# A fitted model's guesses for known or invented materials

Within ML-r2SCAN, the (0001) surface of Au2Ti (space group P6/mmm) is found to have a work function of 4.32 eV. the La$_{3}$Ta$_{10}$HgPtN$_{12}$(0 0 1) surface (space group C2/m) was studied in ML-r2SCAN, where its work function equals 3.55 eV. Within ML-r2SCAN, the LaIrGa$_{2}$Al$_{4}$(1 1 3) surface (space group P4/mmm) is found to have a work function of 4.15 eV. the ZrRb$_{2}$N$_{3}$(1 3 1) surface (space group C2/m) was studied in ML-r2SCAN, where its work function equals 2.09 eV. Within ML-r2SCAN, the AlNiAu(21-31) surface (space group P6$_{3}$/mmc) is found to have a work function of 4.73 eV. Pd2PrSi2C(113) surface (space group P4/mmm) was studied in ML-r2SCAN, where its work function equals 3.94 eV. Within ML-r2SCAN, the Na$_{4}$Sb$_{2}$O(1 0 5) surface (space group I4/mmm) is found to have a work function of 2.98 eV. Within ML-r2SCAN, the ScCoRhSn(1 1 0) surface (space group F-43m) is found to have a work function of 4.07 eV. the TcGe$_{2}$(1 0 3) surface (space group Pnma) was studied in ML-RPBE, where its work function equals 4.34 eV. the Ba$_{2}$IrPd$_{2}$(1 5 1) surface (space group Cmmm) was studied in ML-r2SCAN, where its work function equals 2.35 eV. Within ML-r2SCAN+rVV10, the Rh$_{5}$CuTa$_{6}$(0001) surface (space group P-3m1) is found to have a work function of 4.46 eV. Within ML-r2SCAN, the SrZn$_{2}$Si$_{2}$(1 1 2) surface (space group I4/mmm) is found to have a work function of 3.97 eV.